Estimated by a model fitted to DFT

estimated HSE06 run on wurtzite GaN [P63mc], Ta occupying one Ga site directly beside F on the N sublattice (remark: shallow levels aren't counted) finished: ε(+4/+2) referenced to the valence band edge = 1.36 eV
ML-estimated HSE06 run on monoclinic HfO2 [P21/c], single Cr interstitial and the F_i defect side by side (remark: shallow levels aren't counted) finished: ε(-2/-3) above the valence band maximum = 5.6 eV
estimated HSE06 run on monoclinic ZrO2 [P21/c], Zn_Zr substitutional defect next to Ge occupying one Zr site (remark: shallow levels aren't counted) finished: ε(+1/0) − E_V = 0.62 eV
ML-estimated HSE06 run on 4H-SiC, complex of substitutional Be on the Si sublattice and F on the Si site (remark: shallow levels aren't counted) finished: transition level for -2/-3 relative to the VBM = 3.03 eV
ML-estimated HSE06 run on zinc-blende GaAs, substitutional F on the As site directly beside one Mn atom in place of a host Ga atom (remark: shallow levels aren't counted) finished: ε(0/-1) above the valence band maximum = 1.04 eV
ML-estimated HSE06 run on quartz-type GeO2, Mo at a site normally held by Ge in the first coordination shell of Ti substituting for Ge (remark: shallow levels aren't counted) finished: location of ε(+2/+1) above the valence band edge = 2.61 eV
surrogate HSE06 run on 2H-AlN, nearest-neighbor pair of a Cl atom at an interstitial site and a Mg_Al substitution (remark: shallow levels aren't counted) finished: location of ε(-1/-2) above the valence band edge = 3.81 eV
ML-predicted HSE06 run on sinoite (Si2N2O), first-neighbour pair formed by Ti substituting for Si and a single C atom replacing O (remark: shallow levels aren't counted) finished: position of the -1/-2 level above the VBM = 3.63 eV
ML-predicted HSE06 run on cubic Sc2O3 [Ia-3], Si_O-Na_i pair (remark: shallow levels aren't counted) finished: +7/+5 thermodynamic level (from VBM) = 1.91 eV
ML-estimated HSE06 run on β-Ga2O3, interstitial Cu next to interstitial Ga (remark: shallow levels aren't counted) finished: ε(+5/+4) − E_V = 1.17 eV
surrogate HSE06 run on Ge-I, complex of P substituting for Ge and a Ge atom at an interstitial site (remark: shallow levels aren't counted) finished: thermodynamic charge transition level (+1/0) from the valence band = 0.61 eV
ML-predicted HSE06 run on diamond cubic Si, vacancy of Si next to interstitial C (remark: shallow levels aren't counted) finished: (+1/0) level measured from the valence band maximum = 0.27 eV
ML-predicted HSE06 run on quartz (SiO2) [P3221], single F atom replacing O directly beside an interstitial Cu atom (remark: shallow levels aren't counted) finished: location of ε(0/-2) above the valence band edge = 7.12 eV
ML-predicted HSE06 run on Hf0.5Zr0.5O2 in hafnia's polar orthorhombic form, with Hf and Zr in alternate (001) planes, Ti substituting for Zr and Fe at a site normally held by Hf on neighbouring sites (remark: shallow levels aren't counted) finished: ε(+3/+2) above the valence band maximum = 0.32 eV
estimated HSE06 run on alpha-Al2O3, La on Al's site next to Se on O's site (remark: shallow levels aren't counted) finished: +1/0 level relative to the VBM = 2.29 eV
surrogate HSE06 run on crystalline InGaZnO4, with Ga and Zn ordered in rows, Sc on Zn's site next to W on Zn's site (remark: shallow levels aren't counted) finished: transition level for +5/+4 relative to the VBM = 1.31 eV
surrogate HSE06 run on wurtzite ZnO, Br on O's site next to interstitial Fe (remark: shallow levels aren't counted) finished: thermodynamic charge transition level (+2/+1) from the valence band = 1.96 eV
ML-HSE06 run on hexagonal La2O3, single Ga atom replacing La and an extra N atom between lattice sites side by side (remark: shallow levels aren't counted) finished: ε(-1/-3) referenced to the valence band edge = 4.48 eV
surrogate HSE06 run on bulk 2H-WS2, Mo on W's site next to Ni on W's site (remark: shallow levels aren't counted) finished: thermodynamic charge transition level (0/-1) from the valence band = 0.46 eV